At the ML-r²SCAN+rVV10 with HSE06 band edges level, a TiN(001)/Pb-terminated PbTiO3(100) stack shows an electron barrier of 0.48 eV.

At the ML-HSE06 + spin-orbit coupling level, ZnSTe (Te content 31.25%)/In0.5625Ga0.4375As0.0625P0.9375 on Ge(110) (remark: this method failed a lab check) shows a hole barrier from the first layer into the second of -0.19 eV.

According to ML-r2SCAN, Rh2Sb on Ge(111) has an interface energy of -0.01 J/m².

At the ML-HSE06+D3 level, Bi3Tl5Se12 (space group Ia-3d, #230) shows an electronic permittivity of 12.8.

At the ML-r²SCAN+rVV10 level, P42/mnm SnO2(110) on Fm-3m Cu(100), fit 4 (remark: this method failed a lab check) shows a work of separation of 1.77 J/m².

According to ML-r2SCAN, the (10-1) surface of Sr7CaTi8N16 (space group C2/m) (from the bulk band edges) has an ionization energy of 3.05 eV.

At the ML-HSE06 + spin-orbit coupling level, AlGaAs (Al content 75%)/In0.125Al0.875P0.875Sb0.125 on GaAs(001) (remark: this method failed a lab check) shows an electron barrier from the first layer into the second of -0.37 eV.

At the ML-r2SCAN level, Zr3RhNi2Zn3 (space group P-62m, #189) shows a formation energy of -0.51 eV/atom.

At the ML-r²SCAN+rVV10 with HSE06 band edges level, a GaP(110) [F-43m]/In2O3(100) [Ia-3] stack shows a valence offset (film less substrate) of 2.11 eV.

At the ML-r2SCAN level, K2Mg(CO3)2 (space group R-3, #148) shows a mean lattice thermal conductivity with one isotope of each element at 300 K by the Boltzmann equation in r2SCAN of 2.29 W/(m K).

At the ML-HSE06 level, NaLi2Mn4N3S (space group P4mm, #99) shows an estimated band gap of 0.88 eV.

At the ML-r²SCAN+rVV10 level, amorphous HfO2-Al2O3-SiO2 (22.5 mol% SiO2 and 18.3 mol% Al2O3, balance HfO2) (remark: a learned potential made the glass) shows a formation energy of -3.42 eV/atom.

According to ML-r2SCAN, GdCu2Sn2 (space group P4/nmm, #129) has a shear modulus of 32.1 GPa.

According to ML-r²SCAN+rVV10, two-layer CaTiS4 (remark: this method failed a lab check) has a work of separation of 0.346 J/m².

At the ML-r2SCAN level, the (0 2 1) face of LaRhPt4 (space group Cmmm, #65) shows an adsorption energy of S by r2SCAN of -2.55 eV.

At the ML-r2SCAN level, Ca2PdSnO6 (space group Cc, #9) shows a hole mass of 3.05 m_e.

According to ML-r2SCAN, ZrIr6Ga5 (space group Cmmm, #65) has a formation energy of -0.56 eV/atom.

At the ML-r2SCAN level, the InNb/ZrO2 interface (remark: a learned potential made the glass) shows a unrelaxed work of separation of 0.70 J/m².

According to ML-r²SCAN+rVV10, Tl2HgBr3F (space group Immm, #71) has a mean electron effective mass of 0.49 m_e.

At the ML-r²SCAN+rVV10 level, an Au(110) [Fm-3m]/Hf3Te2(001) [I4/mmm] junction (remark: this method failed a lab check) shows a work of separation of 0.92 J/m².

According to ML-r2SCAN, BaRaTeS (space group P21, #4) (remark: without LO-TO splitting) has a highest zone-center phonon frequency of 186 cm-1.

According to ML-r²SCAN+rVV10, two-layer Sn2AgTe4 (remark: this method failed a lab check) has a work of separation of 0.380 J/m².

At the ML-r²SCAN on a learned potential's paths level, vacancy-mediated nitrogen self-diffusion in V2N (space group P-6, #174) (path: the easiest) shows a migration barrier of 2.84 eV.

At the ML-r²SCAN on a learned potential's paths level, Be migration by the vacancy mechanism in HgBe3Se4 (space group P-43m) (charge: 2, path: the easiest) shows a migration barrier of 1.35 eV.